A fitted model's guesses for materials that may not exist.

rhombohedral PuSc₃Na₃S₈ (R-3m) was studied in ML-r2SCAN, where its electron band mass equals 8.0 m0.
Within ML-r2SCAN, monoclinic BaLi₂GeTeS₃ (Cc) is found to have an electron band mass of 0.58 m0.
Within ML-r2SCAN+rVV10, without spin-orbit coupling, tetragonal Sr₄Sb₂S (I-42d) is found to have an electron band mass of 0.56 m0.
Within ML-r2SCAN+rVV10, orthorhombic Na₂CsBSeS₂ (Pmmn) is found to have an electron band mass of 1.47 m0.
Within ML-r2SCAN+rVV10, AgZnBTe3 (Cm) is found to have an electron band mass of 0.37 m0.
Within ML-r2SCAN+rVV10, triclinic Lu(ClO₄)₃·3H₂O (P-1) is found to have an electron band mass of 0.66 m0.
Within ML-r2SCAN, RbGaOSe (Pmc21) is found to have an electron band mass of 0.30 m0.
Within ML-r2SCAN+rVV10, triclinic Zn₇Sr₅As₇P (P-1) is found to have an electron band mass of 0.32 m0.
Within ML-HSE06 with spin-orbit coupling where it matters, over all directions, ScSbS2Cl2 (C2/m) (carriers: electrons) is found to have an electron band mass of 0.83 m0.
trigonal Co₂RaF₆ (P-31m) was studied in ML-r2SCAN+U, where its electron band mass equals 20.6 m0.
Within ML-r2SCAN, without spin-orbit coupling, over all directions, monoclinic AgFeBrCl₂ (Cm) is found to have an electron band mass of 2.51 m0.
rhombohedral PuSc₆O₁₂ (R-3) was studied in ML-r2SCAN+U, where its electron band mass equals 25.1 m0.
Within ML-r2SCAN+rVV10, tetragonal ZnAg₂Br₄ (I-42m) is found to have an electron band mass of 0.30 m0.
monoclinic FeCs₃I₄F (Cm) was studied in ML-r2SCAN+U, where its electron band mass equals 19.9 m0.
Within ML-r2SCAN+rVV10, triclinic MgRb₂Cl₄ (P1) is found to have an electron band mass of 0.44 m0.
Within ML-r2SCAN, triclinic MoP₂HNO₇ (P-1) is found to have an electron band mass of 10.3 m0.